| Crystal | Symmetry | System | Functional | Remark | Result |
|---|---|---|---|---|---|
| TiZn2 on Ge(110) | - | - | ML-DFT (r2SCAN) | - | interface energy per unit area 0.59 J/m2 |
| (404̄1)-oriented rhombohedral Sr₃Mg₉N₈ surface | R3̄, no. 148 | - | ML-r²SCAN+U | - | ionization potential 2.87 eV |
| cubic NiRuPdGa | F4̄3m, no. 216 | - | ML-DFT (r2SCAN) | - | shear modulus of elasticity 60 GPa |
| tetragonal Y₄As₃Se | I4/mmm, no. 139 | - | ML-r²SCAN+rVV10 | - | bare plasma frequency ω_pl 3.84 eV |
| orthorhombic CsRbGa₂O₄ | Pbca, no. 61 | - | ML-r²SCAN+rVV10 | - | average electron effective mass 0.37 m_0 |
| Hf₁₆.₅Si₁₁.₇Y₆.₂O₆₅.₆ glass | - | - | ML-DFT (r2SCAN) | a learned potential made the glass | static dielectric constant ε_0 12.7 |
| orthorhombic LiZnFe₂F₈ | Cmmm, no. 65 | - | ML-r²SCAN+U | - | average electron effective mass 20.4 m_0 |
| orthorhombic Sr₂OBr₂ | Ibam, no. 72 | - | ML-G0W0 with spin-orbit coupling | - | estimated band gap 5.63 eV |
| monoclinic BiSbSe₃S | Cm, no. 8 | antisite Se on the Bi sublattice (Se_Bi) | ML-DD-RSH-CAM | further charges may be stable | (+/0) thermodynamic transition level above the valence band edge 0.59 eV |
| tetragonal InGa₃O₆ | P4₂/mcm, no. 132 | - | ML-DFT (r2SCAN) | - | formation energy -1.94 eV/atom |
| trigonal Rb₃Sc₃Te₃Pd₂S₆ | P3₂21, no. 154 | - | ML-r²SCAN+rVV10 | - | hole effective mass m_p* 1.15 m_0 |
| BiMnS3 | Cc | - | ML-r²SCAN+U | - | estimated band gap 0.09 eV |
| tetragonal TaZnSi | P4/nmm, no. 129 | - | ML-DFT (r2SCAN) | - | formation energy -0.23 eV/atom |
| trigonal La₆Al₂SiS₁₄ | P3, no. 143 | antisite La on the Al sublattice (La_Al) | ML-r²SCAN with HSE06 band edges | further charges may be stable | (0/-) thermodynamic transition level above the valence band edge 2.81 eV |
| (101̄)-oriented monoclinic ScMg₁₅Te₈S₈ surface | C2, no. 5 | - | ML-DFT (r2SCAN) | - | surface energy σ 0.51 J/m2 |
| 1L SnSe₂/Mo(110) interface | - | - | ML-r²SCAN+rVV10 with HSE06 band edges | this method failed a lab check | Schottky barrier height for electrons 0.49 eV |
| (110)-oriented tetragonal TaTe surface | I4₁md, no. 109 | - | ML-DFT (r2SCAN) | - | surface energy σ 0.33 J/m2 |
| F-43m ZnTe(110) on Fm-3m Li2Te(110) | - | - | ML-r²SCAN+rVV10 | this method failed a lab check | work of separation 0.78 J/m2 |
| tetragonal KZn₂BO₄ | I4̄2m, no. 121 | neutral O monovacancy (V_O), O-rich growth conditions | ML-DFT (r2SCAN) | - | defect formation energy 5.07 eV |
| (101̄4)-oriented rhombohedral MgVO₂ surface | R3̄m, no. 166 | from the bulk band edges | ML-hybrid DFT (HSE06) | - | ionization potential 2.61 eV |
| C10H13BrN2O3S | P21 | - | ML-r²SCAN+rVV10 | - | hole effective mass m_p* 9.0 m_0 |
| tetragonal Al₂SiSe | I4̄2d, no. 122 | - | ML-DFT (r2SCAN) | - | formation energy -0.35 eV/atom |
| (011̄2)-oriented rhombohedral CrWF₆ surface | R3̄, no. 148 | - | ML-r²SCAN+U | - | surface energy σ 0.86 J/m2 |
| Na4RuTa3Ge4 | Pm | (10-1) surface | ML-BEEF-vdW, on RPBE's structures | - | adsorption energy ΔE_H calculated with the BEEF-vdW functional -0.46 eV |